These calculated values have been blurred a little, so none is exact

Si2N2O (Cmc21), Al on Si's site next to C on N's site by approximate HSE06 => binding energy (attraction positive) for Al_Si(-1) + C_N(0) → Al_Si–C_N(-1) -0.18 eV
GeO2 (P3121), interstitial Fe diffusion, α-quartz, charge +3, unpaired electrons: 5 by approximate r2SCAN => long-range migration barrier (along [0 0 1]) 0.04 eV